The following values are all machine-learning estimates of the named functional's results, rather than calculations or measurements. Some random noise has been added.

The value we adopt for the estimated r2SCAN dopant segregation energy (best interface site relative to the semiconductor interior, negative if the interface is preferred) of substitutional N on the Si site at the boundary between Si(001) and a film of amorphous Ta0.7La0.3O2.2 (remark: an idealized interface; a learned potential made the glass) is about -1.3 eV.
Estimated HSE06 predicts the pair stabilization energy (energy saved by combining two neutral defects into a neutral complex) for the nearest-neighbour configuration of a single Re atom replacing Si and the Mn interstitial in SiGe to be 2.0 eV.
The segregation energy for Mo on Ge(110) with the W interstitial at the interface (remark: an idealized interface), according to estimated r2SCAN, is about -4.16 eV.
Method: estimated HSE06; property: pair binding energy; structure: a single Se atom replacing F next to Sb at a site normally held by F in CaF2 (Fm-3m) (remark: all defects neutral); value: 2.5 eV.
For reference, the estimated r2SCAN dopant segregation energy for the RhSi/SiGe(110) interface with Se at a site normally held by Si (remark: an idealized interface) is about -1.5 eV.
This section concerns Re(0001) deposited over B at a dose of 1.0e15 cm^-2 on ζ-Fe2N-type Mo2C(111) (remark: this method has passed no lab check, and failed one on pairs that react), whose relaxed work of separation (cost per unit area of detaching the film, with the impurity on the more favourable face) in estimated r2SCAN+rVV10 is 4.6 J/m2.
According to estimated r2SCAN, the bulk-to-interface segregation energy for one S atom in place of a host Si atom at an interface site in the YSi/SiGe(110) stack (remark: an idealized interface) equals -2.7 eV.
[estimated HSE06] The pair binding energy (neutral charge states, negative if unbound) for a defect pair in SiGe (F-43m) with one Bi atom in place of a host Ge atom next to substitutional Hf on the Ge site is 0.46 eV.
For a system consisting of the Sn_Si substitutional defect in the first coordination shell of Cu at a site normally held by Si in ZrSiO4 (I41/amd), the estimated HSE06 pairing energy (isolated neutral defects minus neutral pair, positive if bound) is 0.74 eV.
The binding energy for the Ta interstitial immediately neighbouring the In_Si substitutional defect in SiGe, ordered as zinc blende (the real alloy is random) (remark: all defects neutral), according to estimated HSE06, is 1.3 eV.
